## tetragonal intermetallic Ag₂CuGa₄ (space group P4/mmm, no. 123), (111)-oriented surface
ML-r²SCAN results
surface energy γ: 0.73 J m-2

## Li2SrZn2Si2 (space group C2/m), (20-3) surface
ML-r²SCAN results
surface energy γ: 0.80 J m-2

## trigonal intermetallic MoIr₁₁ (space group P3̄m1, no. 164), (112̄2)-oriented surface
ML-r²SCAN results
surface energy γ: 2.89 J m-2

## triclinic intermetallic PdCu₇Zn₄ (space group P1̄, no. 2), (001)-oriented surface
ML-r²SCAN results
surface energy γ: 1.30 J m-2

## tetragonal Rh₂Ru₄ScCaO₁₄ (space group P4/mmm, no. 123), (111)-oriented surface
ML-r²SCAN results
surface energy γ: 1.53 J m-2

## monoclinic indium tin oxide (In₄SnO₈) (space group C2/m, no. 12), (132)-oriented surface
ML-r²SCAN results
surface energy γ: 1.05 J m-2

## Al3GaSb3As (space group P-43m), (110) surface
ML-r2SCAN+rVV10 results
surface energy γ: 0.78 J m-2

## tetragonal intermetallic La₂Pt₄CuAl₃ (space group P4̄m2, no. 115), (112)-oriented surface
ML-r2SCAN+rVV10 results
surface energy γ: 1.43 J m-2

## Sr2CuAs2 (space group C2/m), (010) surface
ML-GGA-PBEsol results
surface energy γ: 0.85 J m-2

## hexagonal intermetallic Sc₃IrGa₅ (space group P6̄2m, no. 189), (101̄0)-oriented surface
ML-r²SCAN results
surface energy γ: 1.47 J m-2

## monoclinic strontium copper titanium oxide (Sr₃CuTi₄O₁₂) (space group C2, no. 5), (101)-oriented surface
ML-r²SCAN results
surface energy γ: 1.15 J m-2

## monoclinic Lu₂Rb₃SbS₆ (space group C2/m, no. 12), (131)-oriented surface
ML-r²SCAN results
surface energy γ: 0.33 J m-2

## cubic intermetallic PtRh (space group Pm3̄m, no. 221), (111)-oriented surface
ML-r²SCAN results
surface energy γ: 1.99 J m-2

## CuCdSe2 (space group I-42d), (211) surface
ML-r²SCAN results
surface energy γ: 0.44 J m-2

## tetragonal sodium tungsten silicide (NaW₃Si₆) (space group P4/mmm, no. 123), (101)-oriented surface
ML-r²SCAN results
surface energy γ: 1.51 J m-2

## tetragonal intermetallic AcYIn₃Ga₂ (space group P4, no. 75), (001)-oriented surface
ML-r2SCAN+rVV10 results
surface energy γ: 0.97 J m-2

## tetragonal intermetallic Co₁₃Al₁₁ (space group P4/mmm, no. 123), (101)-oriented surface
ML-r²SCAN results
surface energy γ: 2.58 J m-2

## monoclinic Cu₄KAsS₄ (space group P2₁, no. 4), (102̄)-oriented surface
ML-r2SCAN+rVV10 results
surface energy γ: 0.44 J m-2

## orthorhombic intermetallic SrRhSn₂ (space group Cmcm, no. 63), (010)-oriented surface
ML-r²SCAN results
surface energy γ: 0.66 J m-2

## monoclinic Fr₂SbF₈ (space group C2/m, no. 12), (001)-oriented surface
ML-r²SCAN results
surface energy γ: 0.10 J m-2

## hexagonal Hf₂PN (space group P6₃/mmc, no. 194), (101̄2)-oriented surface
ML-r²SCAN results
surface energy γ: 1.94 J m-2

## monoclinic mercury niobium oxide (HgNb₂O₆) (space group P2/m, no. 10), (101̄)-oriented surface
ML-r²SCAN results
surface energy γ: 0.66 J m-2

## rhombohedral arsenic(III) telluride (space group R3̄m, no. 166), (101̄4)-oriented surface
ML-r2SCAN+D4 results
surface energy γ: 0.24 J m-2

## MgGa2C2 (space group P21/m), (100) surface
ML-r²SCAN results
surface energy γ: 0.95 J m-2